ML estimates (not first-principles results)

InAgSn$_3$Au$_2$ (C2/m, monoclinic) was studied in ML-PBEsol, where its bulk modulus B equals 75 GPa.
a-Al$_{0.9}$Ta$_{0.1}$O$_{1.16}$N$_{0.29}$ deposited on GaN was studied in ML-r2SCAN with hybrid band edges (remark: a learned potential made the glass; this method failed a lab check), where its conduction band offset (Al$_{0.9}$Ta$_{0.1}$O$_{1.16}$N$_{0.29}$ minus GaN) equals 2.1 eV.
Within ML-r2SCAN with HSE06's shift, amorphous La66Si21B13 oxynitride with 27% N (remark: a learned potential made the glass; this method failed a lab check) is found to have a predicted Tauc gap of 3.8 eV.
non-crystalline Si$_{30}$As$_5$Se$_5$S$_{60}$ was studied in ML-r2SCAN with HSE06's shift (remark: a learned potential made the glass; this method failed a lab check), where its predicted Tauc gap equals 3.0 eV.
non-crystalline Ge$_{57}$Te$_{25}$Se$_{18}$ was studied in ML-r2SCAN+rVV10 (remark: a learned potential made the glass), where its density equals 5.2 g cm⁻³.
Within ML-r2SCAN, chlorine in hexagonal close-packed cobalt at 600 K is found to have a free energy change per solute atom on segregation from the bulk to grain boundaries of -1.1 eV.
Ca3RhAs3 (P63/mmc) was studied in ML-r2SCAN, where its formation energy per atom equals -1.1 eV per atom.
Within ML-r2SCAN+rVV10, the Sb(01$\bar{1}$2)/1L-SnSe$_2$ contact is found to have an unrelaxed work of separation W$_{sep}$ of 0.4 J m⁻².
A (112) slab of Rb$_2$ZrAs$_2$ (Cmcm, orthorhombic) was studied in ML-r2SCAN, where its E$_{surf}$ equals 0.3 J m⁻².
ZnCoTe2 (P-1) was studied in ML-r2SCAN+rVV10, where its bulk modulus B equals 32 GPa.
Within ML-r2SCAN+rVV10, non-crystalline Si$_{27}$C$_{39}$N$_{34}$ (at.%, mass density 2.998 g cm⁻³) (remark: a learned potential made the glass) is found to have a formation energy of -0.3 eV per atom.
non-crystalline Ag$_{22}$Ge$_{18}$Te$_{28}$S$_{32}$ was studied in ML-r2SCAN with HSE06's shift (remark: a learned potential made the glass; this method failed a lab check), where its predicted Tauc gap equals 0.7 eV.
In$_{14}$GeAs$_9$P$_7$ (C2, monoclinic) was studied in ML-r2SCAN (remark: without LO-TO splitting), where its highest-frequency Γ mode without LO–TO splitting equals 338 1/cm.
Sb$_2$SeO$_2$ (P2$_1$/c, monoclinic) was studied in ML-r2SCAN+rVV10, where its valence-band hole effective mass equals 1.1 m_0.
Within ML-r2SCAN, Ti3Fe on amorphous HfSiO4 (remark: a learned potential made the glass; this method failed a lab check) is found to have an effective gate work function φ$_m$,eff of 3.9 eV.
Within ML-r2SCAN, Hf$_3$Al$_8$Zn$_7$Cu$_8$Ge$_2$ (R3, rhombohedral) is found to have an intraband plasma frequency of 3.6 eV.